# Neural-network predictions

Within ML-DFT-r2SCAN, the neutral oxygen vacancy (VO) in AmBa₂K₃O₆ [C2/m] (O-rich growth conditions) is found to have an E_f of 4.06 eV.